Calculated results with some random noise added

corundum (Al₂O₃), Ca-on-Al substitution (Ca_Al) by approximate HSE06 -> ε(0/−) − E_v 1.02 eV
alpha-OSn, K–K complex (K_Sn–K_Sn) by approximate HSE06 -> binding energy E_b (isolated defects minus complex) for neutral defects -0.35 eV
hexagonal La₂O₃ (space group P3̄m1, No. 164), Sr–N complex (Sr_La–N_O) by approximate HSE06 (remark: the host may rearrange around N_O–Sr_La(+1)) -> ε(+/−) − E_v 1.97 eV
monoclinic O₂Zr (space group P2₁/c, No. 14), La–C complex (La_Zr–C_O) by approximate HSE06 -> binding energy E_b (isolated defects minus complex) for Fermi energy at mid-gap 1.6 eV